Estimated by a model fitted to DFT

According to estimated r2SCAN, Bi migration by the interstitial mechanism in SiC (space group P63mc) (4H, charge +1) has a diffusion barrier of 2.66 eV.
At the ML-estimated r2SCAN level, Nb interstitial [+1] in Cu2O (cuprite) shows a migration enthalpy of 1.02 eV.
According to surrogate r2SCAN, the +4 state of Ru on interstitial sites in wurtzite ZnO has a migration barrier of 1.53 eV.
At the surrogate r2SCAN level, migration of interstitial B in ZnTe (space group F-43m) (zinc-blende, charge +3) shows a hopping barrier for long-range diffusion of 0.94 eV.
According to ML-estimated HSE06, migration of the vanadium interstitial in bulk 2H-MoS2 (space group P63/mmc, No. 194) (charge state +1) has a migration barrier of 1.04 eV.
According to ML-r2SCAN, diffusing Ti interstitials in charge state +1 in ZrO2 (space group P21/c) (monoclinic) has a hopping barrier for long-range diffusion of 2.77 eV.
At the surrogate r2SCAN level, Ti(i) in the +4 charge state in rhombohedral YOF shows an activation energy for migration of 2.19 eV.
According to estimated r2SCAN, Ge(i), q = +2 in α-Al2O3 has a hopping barrier for long-range diffusion of 2.51 eV.
At the estimated r2SCAN level, Ag atom at an interstitial site in the +2 charge state in GaP (space group F-43m) (zinc-blende) shows a diffusion barrier of 0.55 eV.
At the estimated r2SCAN level, Hf_Y + V_Y complex carrying total charge -2 in Y2O3 (bixbyite) shows a diffusion barrier of 3.23 eV.
According to ML-estimated HSE06, Br_O bound to a nearest-neighbour O vacancy carrying total charge +1 in rhombohedral LiTaO3 has a migration barrier of 3.61 eV.
At the surrogate HSE06 level, Ru migration by the interstitial mechanism in SiGe (space group F-43m) (ordered zinc-blende, charge +2) shows a migration energy of 1.38 eV.